# A fitted model's guesses for known or invented materials (not simulated directly)

When Sr2CoAsN (#123) is calculated with ML-r²SCAN, the K0 is 68 GPa. When Tl2Pb2US6 (#12) is calculated with ML-HSE, the clamped-ion dielectric permittivity ε(∞) is 7.17. We ran ML-r²SCAN on Sr6Ag3Zn (#11) and found that its free-carrier plasma frequency is 1.94 eV. When K4Ca3F10 (#139) is calculated with ML-r²SCAN, the optical dielectric constant calculated with r2SCAN is 1.95.